Estimates from a network trained on simulations (not calculations)

Ca2PtHfO6 (calcium platinum hafnium oxide) (space group #14), neutral O vacancy (VO), oxygen-rich environment | ML-DFT-r2SCAN | energy of formation 3.65 eV
Mg5Pt3O11 (magnesium platinum oxide) (space group #212) | ML-DFT-r2SCAN | electronic contribution to the dielectric constant 4.59
amorphous Si–As–Te (15 at.% Si, 8 at.% As and 77 at.% Te) | ML-r2SCAN+D3 (remark: a learned potential made the glass) | energy of formation 0.08 eV/atom
C26H39Cl2N2O4Lu (space group C2) | ML-r2SCAN+rVV10 | estimated electronic band gap 4.03 eV
Mg10Hg6PtSe5S12 (space group #15), temperature: 300 | ML-r2SCAN+rVV10 | average lattice thermal conductivity κ_L at 300 K without isotope scattering (Boltzmann transport equation, r2SCAN) 1.03 W m⁻¹ K⁻¹
marcasite-type CuSe2(010) contact to hexagonal SrAs(10-10) | ML-r2SCAN+rVV10 with HSE06 band edges (remark: this method failed a lab check) | n-type Schottky barrier 0.19 eV
amorphous SiO2/HfO2 with an oxide layer of 50% Ga and 50% Nd | ML-DFT-r2SCAN (remark: a learned potential made the glass; this method failed a lab check; the HfO2 is largely crystalline) | threshold-voltage change (ΔV_TH) -0.307 V
SrB2Se6 (space group #36) | ML-r2SCAN+rVV10 | valence-band hole effective mass 1.30 m_0
SmAgTe2 (samarium silver telluride) (space group #62), (011) surface | an ML model of the study of adsorption in HSE06+D4 (starting from r2SCAN's structures) | adsorption energy E_ads of CO calculated using HSE06 with the D4 dispersion correction -0.52 eV
amorphous Nb0.62Sr0.38Ox | ML-r2SCAN+rVV10 (remark: a learned potential made the glass) | mass density (ρ) 4.55 g/cc
junction between In0.625Al0.375Sb and In0.875Al0.125As grown on InP(001) | ML-HSE06+SOC (remark: this method failed a lab check) | conduction-band offset (In0.875Al0.125As minus In0.625Al0.375Sb) -0.75 eV
MoSSe monolayer (Se side down) in contact with RuAl(110) | ML-r2SCAN+rVV10 | W_ad (unrelaxed) 1.33 J/m2
Ti5Si3 (space group P1), neutral Si vacancy, Si-rich | ML-DFT-r2SCAN | energy of formation 3.58 eV
Na2HfS3 (sodium hafnium sulfide) (space group #15), single Na ↔ Hf site swap, charge: 0 | ML-DFT-r2SCAN | E_f (close antisite pair) 1.18 eV
BeSnO3 (beryllium tin oxide) (space group #167) | ML-DFT-r2SCAN | m_e* 0.35 m_0
Cs2K(CO3)2 (space group #12) | ML-DFT-r2SCAN | plasma frequency 0.55 eV